Approximate values from a learned model.

[ML-r2SCAN] rhombohedral Pd3Sn6Cd3S14O7 (R3m, no. 160): ε_inf = 7.18
[ML-r²SCAN+rVV10] amorphous Hf32Se68 (remark: a learned potential made the glass): formation energy relative to the pure elements = -1.39 eV atom⁻¹
[ML-r²SCAN+rVV10] Ba25Bi10Sb24Se16 (I4122), temperature: 300: direction-averaged phonon thermal conductivity of the isotopically pure crystal at 300 K from the Boltzmann transport equation with r2SCAN = 0.81 W/(m·K)
[ML-r²SCAN+rVV10] Cd (0001)–MoSi-terminated Mo3Si (001) (A15 structure) interface (remark: this method failed a lab check): ideal work of separation (W_sep) = 2.11 J m⁻²